Estimates for ideal, clean interfaces

compound & method & remark & work of separation W_sep [J/m^2] \\
\hline
Ta(110)/CoSb3(110) interface & estimated r2SCAN+rVV10 & this method failed a lab check: work of separation & 3.14 \\